# Neural-network predictions for materials that may not exist (not simulated directly)

With ML-r²SCAN, we obtain for the (110) surface plane of orthorhombic Au3AsSe4 [Pmn2_1] an ionization energy of 5.34 eV. With ML-r²SCAN, we obtain for the (110) surface plane of orthorhombic LiSi2N3 [Cmc2_1] an ionization energy of 5.68 eV.